Estimates for ideal, clean interfaces

BaTe(100)/CaCN₂(01-12) by estimated r2SCAN+rVV10 => ideal work of separation 0.4 J/m²
PbSb₂O₆(10-11)/BaSiO₃(001) by estimated r2SCAN+rVV10 => ideal work of separation 1 J/m²